| compound | symmetry | theory | estimated minimum vertical band gap in the presence of SOC [eV] |
|---|---|---|---|
| monoclinic K2La2CeO6 | C2/m | ML-HSE | 4.25 |
| Ba2Na3Hg3As3O15 | C2 | ML-r²SCAN | 2.41 |
| tetragonal YPaS4 | P4/mmm | ML-r2SCAN+rVV10 | 0.80 |
| trigonal MgSiTe3 | P-31m | ML-r2SCAN+rVV10 | 1.25 |
| cubic Fr7KPo4Br24 | Fm-3m | ML-HSE | 2.49 |
| Li2BeCl4 | I-42m | ML-r2SCAN+rVV10 | 6.70 |
| cubic Rb2YPuO6 | Fm-3m | ML-HSE | 2.90 |
| Al2HgPdSe5 | P-1 | ML-r2SCAN+rVV10 | 1.18 |
| monoclinic CaMgSnTe3 | P2 | ML-HSE | 1.72 |
| Rb6LaGa2AgSeS7 | Pmn21 | ML-r2SCAN+rVV10 | 2.57 |
| monoclinic C14H20Br3PN2 | C2/c | ML-r2SCAN+rVV10 | 2.97 |
| monoclinic Cs7AsS14 | P2/m | ML-HSE | 2.56 |
| monoclinic HgUO2(PO4)F | P2_1/c | ML-HSE | 3.97 |
| trigonal zinc bromide | P-3m1 | ML-HSE | 4.33 |
| orthorhombic rubidium molybdenyl iodate | Pna2_1 | ML-r²SCAN | 2.97 |
| orthorhombic strontium hexafluorozirconate | Cmme | ML-r²SCAN | 7.19 |